Estimates, from a fitted model

Columns: ML-estimated polycrystalline Young's modulus [GPa]; ML-estimated microhardness [GPa]; ML-estimated ΔH_f [eV/atom]; ML-estimated Debye temperature Θ_D [K]; ML-estimated bulk modulus B [GPa]
Ti0.7Ta0.3C | 510 31 -0.96 757 271
Sc0.27Dy1.73Si2O7 | 180 9 -3.58 514 161
NbScCr | 90 3.7 -0.02 292 115
Ti3Si0.82Ge0.18C2 | 330 3.4 -0.90 768 181
Ni5Sn | 190 3.7 -0.15 364 177
Ti0.9In0.1 | 130 4.2 -0.10 372 104
Fe0.44Mg0.56 (No. 225) | 90 3.2 0.04 388 72
Ta2NC | 470 18 -0.94 503 356
ZrSc4C4N | 290 15 -1.09 686 177
TaZrCoC3 | 380 17 -0.55 572 261
FeCeV | 74 3.8 -0.08 232 82
Ti3Si0.41Ge0.59C2 (No. 194) | 320 3.4 -0.90 730 174
Ta0.41Hf0.59C | 500 26 -1.01 570 285
Si2.7Ge0.3N3.71O0.22 | 290 23 -1.26 869 207
Ti2N2O | 240 12 -2.05 628 197
Hf3GeC2 | 300 4.7 -1.00 445 201